- Rb$_7$TlTe$_4$ (No. 166), neutral Te vacancy, Te-rich: ML-r2SCAN formation enthalpy 3.5 eV
- ZnInBiTe$_4$ (No. 82): ML-r2SCAN+rVV10 CBM effective mass 0.4 m0
- Pb$_3$GeO$_8$(121) (No. 71): ML-r2SCAN γ$_{surf}$ 0.8 J m⁻²
- 2L-Zr$_5$As$_2$Se$_4$: ML-r2SCAN+rVV10 (remark: this method failed a lab check) work of separation 0.38 J m⁻²